formula	symmetry	method	absorptive part of the interband relative permittivity at 1.25 eV
HfAlIr	I4/mmm	ML-r²SCAN	22.3